ML estimates:

Calculations on LaZr$_{4}$Se$_{8}$ (R-3m) with ML-r2SCAN yield a plasmonic quality factor −ε$_{1}$/ε$_{2}$ at 633 nm of 0.00.

With ML-r2SCAN, we obtain for Sn3Au2In2 (R-3m) a plasmonic quality factor −ε$_{1}$/ε$_{2}$ at 633 nm of 1.20.

Calculations on Sc$_{2}$Rh$_{3}$V (P-3m1) with ML-r2SCAN yield a plasmonic quality factor −ε$_{1}$/ε$_{2}$ at 633 nm of 0.12.

With ML-r2SCAN, we obtain for Ca$_{3}$Pt$_{4}$Rh$_{4}$ (P3) a plasmonic quality factor −ε$_{1}$/ε$_{2}$ at 633 nm of 0.42.

With ML-r2SCAN, we obtain for Rh$_{2}$ZnCu$_{9}$ (P4/mmm) a plasmonic quality factor −ε$_{1}$/ε$_{2}$ at 633 nm of 0.50.

With ML-r2SCAN, we obtain for Lu$_{3}$Ga (P6$_{3}$/mmc) a plasmonic quality factor −ε$_{1}$/ε$_{2}$ at 633 nm of 0.10.

Calculations on Zr$_{4}$C$_{2}$MoS (P-6m2) with ML-r2SCAN yield a plasmonic quality factor −ε$_{1}$/ε$_{2}$ at 633 nm of 0.04.

With ML-r2SCAN, we obtain for Ba$_{3}$YIn$_{4}$ (P4/mmm) a plasmonic quality factor −ε$_{1}$/ε$_{2}$ at 633 nm of 0.30.

With ML-r2SCAN, we obtain for Ba$_{2}$Ca$_{6}$Ir (Fm-3m) a plasmonic quality factor −ε$_{1}$/ε$_{2}$ at 633 nm of 0.49.

Calculations on Cu$_{2}$HgBi$_{2}$Se$_{3}$ (Pmn2$_{1}$) with ML-r2SCAN yield a plasmonic quality factor −ε$_{1}$/ε$_{2}$ at 633 nm of 0.01.

With ML-r2SCAN, we obtain for Sr$_{3}$Mn$_{2}$Al$_{3}$Au$_{11}$ (Amm2) a plasmonic quality factor −ε$_{1}$/ε$_{2}$ at 633 nm of 0.59.

With ML-r2SCAN, we obtain for CoPdZn6 (P1) a plasmonic quality factor −ε$_{1}$/ε$_{2}$ at 633 nm of 0.21.

With ML-r2SCAN, we obtain for Y12MgIr6 (Im-3) a plasmonic quality factor −ε$_{1}$/ε$_{2}$ at 633 nm of 0.03.

With ML-r2SCAN, we obtain for Ca9Y3V8Pd4 (R3m) a plasmonic quality factor −ε$_{1}$/ε$_{2}$ at 633 nm of 0.28.

Calculations on Mg3Pd12Pt (P63/mmc) with ML-r2SCAN yield a plasmonic quality factor −ε$_{1}$/ε$_{2}$ at 633 nm of 0.62.

Calculations on Al3TlAg3Pt2 (R3m) with ML-r2SCAN yield a plasmonic quality factor −ε$_{1}$/ε$_{2}$ at 633 nm of 0.77.